Surrogate-model predictions.

When Lu2CSe (R-3m) is calculated with ML-HSE06, the predicted lowest direct bandgap is 1.0 eV.

When CuLuSeTe (I212121) is calculated with ML-HSE06, the predicted lowest direct bandgap is 1.8 eV.

We ran ML-HSE06+D3 on tin carbide (P6_3mc) and found that its predicted lowest direct bandgap is 1.7 eV.

When Cu2Ge3Te3 (R-3) is calculated with ML-rev-vdW-DF2, the predicted lowest direct bandgap is 0.3 eV.

When La3FeCdSe7 (P6_3) is calculated with ML-HSE06, the predicted lowest direct bandgap is 2.0 eV.

We ran ML-HSE06+D3 on tellurium disulfide (P-3m1) and found that its predicted lowest direct bandgap is 0.8 eV.

When sodium manganese dioxide (C2/m) is calculated with ML-r2SCAN+U, the predicted lowest direct bandgap is 2.2 eV.

When K2HfO3 (Cmcm) is calculated with ML-r2SCAN+rVV10, the predicted lowest direct bandgap is 4.4 eV.